Output of a DFT surrogate for real and hypothetical materials (not simulated directly)

With ML-DFT-r2SCAN, we obtain for ordered BaGa0.5Al0.5 (Amm2) a root mean square (RMS) electron velocity on the Fermi surface of 2.84 ×10⁵ m/s.
With ML-DFT-r2SCAN, we obtain for BaAl18NiPt4 (P4/mmm) a root mean square (RMS) electron velocity on the Fermi surface of 6.28 ×10⁵ m/s.
Calculations on MoGa12 (Pbcn) with ML-DFT-r2SCAN yield a root mean square (RMS) electron velocity on the Fermi surface of 6.10 ×10⁵ m/s.
Calculations on Nb14RhSn (Cmmm) with ML-DFT-r2SCAN yield a root mean square (RMS) electron velocity on the Fermi surface of 3.78 ×10⁵ m/s.
With ML-r²SCAN+rVV10, we obtain for Cd2PdCl5 (Cmcm) a root mean square (RMS) electron velocity on the Fermi surface of 5.82 ×10⁵ m/s.
With ML-DFT-r2SCAN, we obtain for V4ZnC2S (P-6m2) a root mean square (RMS) electron velocity on the Fermi surface of 2.64 ×10⁵ m/s.
With ML-DFT-r2SCAN, we obtain for Pt5Si4Al4 (I4/m) a root mean square (RMS) electron velocity on the Fermi surface of 6.57 ×10⁵ m/s.
Calculations on AsPt10Rh2S (P-3m1) with ML-DFT-r2SCAN yield a root mean square (RMS) electron velocity on the Fermi surface of 2.90 ×10⁵ m/s.
Calculations on Ba2PdIn7 (P-4m2) with ML-DFT-r2SCAN yield a root mean square (RMS) electron velocity on the Fermi surface of 6.69 ×10⁵ m/s.
With ML-DFT-r2SCAN, we obtain for ZnRhIr2B2 (Cmmm) a root mean square (RMS) electron velocity on the Fermi surface of 7.24 ×10⁵ m/s.
Calculations on Ta44WB90 (C2/m) with ML-DFT-r2SCAN yield a root mean square (RMS) electron velocity on the Fermi surface of 6.16 ×10⁵ m/s.
With ML-DFT-r2SCAN, we obtain for Hf5Ru4Zn (P4/mmm) a root mean square (RMS) electron velocity on the Fermi surface of 5.20 ×10⁵ m/s.
Calculations on BaSr3Zn2 (P4mm) with ML-DFT-r2SCAN yield a root mean square (RMS) electron velocity on the Fermi surface of 4.27 ×10⁵ m/s.
Calculations on Ti2CrAu9 (P4/mmm) with ML-DFT-r2SCAN yield a root mean square (RMS) electron velocity on the Fermi surface of 3.71 ×10⁵ m/s.
Calculations on ScAu3Ge2 (C2/m) with ML-DFT-r2SCAN yield a root mean square (RMS) electron velocity on the Fermi surface of 5.61 ×10⁵ m/s.
Calculations on HfNiAl4 (Cmcm) with ML-DFT-r2SCAN yield a root mean square (RMS) electron velocity on the Fermi surface of 4.82 ×10⁵ m/s.
Calculations on Sr2ScIr4In3 (Pmm2) with ML-DFT-r2SCAN yield a root mean square (RMS) electron velocity on the Fermi surface of 4.14 ×10⁵ m/s.
Calculations on MgCuZn4 (Pmma) with ML-DFT-r2SCAN yield a root mean square (RMS) electron velocity on the Fermi surface of 11.0 ×10⁵ m/s.
Calculations on Zn4Au2Si7 (C2/m) with ML-DFT-r2SCAN yield a root mean square (RMS) electron velocity on the Fermi surface of 6.42 ×10⁵ m/s.
With ML-DFT-r2SCAN, we obtain for CCu5Li2 (P4/mmm) a root mean square (RMS) electron velocity on the Fermi surface of 7.21 ×10⁵ m/s.
With ML-DFT-r2SCAN, we obtain for K6MnAl3 (P21/m) a root mean square (RMS) electron velocity on the Fermi surface of 2.27 ×10⁵ m/s.
With ML-DFT-r2SCAN, we obtain for Mg3V3P7W2 (C2/m) a root mean square (RMS) electron velocity on the Fermi surface of 2.31 ×10⁵ m/s.
With ML-DFT-r2SCAN, we obtain for Y3Ca5 (P4mm) a root mean square (RMS) electron velocity on the Fermi surface of 2.50 ×10⁵ m/s.
With ML-DFT-r2SCAN, we obtain for Sc4V4Fe3NiRu4 (Cmm2) a root mean square (RMS) electron velocity on the Fermi surface of 2.68 ×10⁵ m/s.
With ML-DFT-r2SCAN, we obtain for ZrLaAl (P6_3/mmc) a root mean square (RMS) electron velocity on the Fermi surface of 3.17 ×10⁵ m/s.
Calculations on Sr6Cu15Si4Ag36Ir2 (P1) with ML-DFT-r2SCAN yield a root mean square (RMS) electron velocity on the Fermi surface of 5.02 ×10⁵ m/s.
With ML-DFT-r2SCAN, we obtain for Ti5In10Ni4Ge6Ir6 (Pnnm) a root mean square (RMS) electron velocity on the Fermi surface of 2.74 ×10⁵ m/s.
Calculations on Y2IrN (Cmcm) with ML-DFT-r2SCAN yield a root mean square (RMS) electron velocity on the Fermi surface of 4.01 ×10⁵ m/s.
Calculations on Sr2La6Zn28InGa3 (P-42m) with ML-DFT-r2SCAN yield a root mean square (RMS) electron velocity on the Fermi surface of 4.47 ×10⁵ m/s.
With ML-DFT-r2SCAN, we obtain for AuPd3Ge4 (Pm) a root mean square (RMS) electron velocity on the Fermi surface of 7.47 ×10⁵ m/s.
With ML-DFT-r2SCAN, we obtain for CrNb3N (Pmn21) a root mean square (RMS) electron velocity on the Fermi surface of 2.31 ×10⁵ m/s.
With ML-DFT-r2SCAN, we obtain for Ta5NbSi2 (I4/mcm) a root mean square (RMS) electron velocity on the Fermi surface of 3.72 ×10⁵ m/s.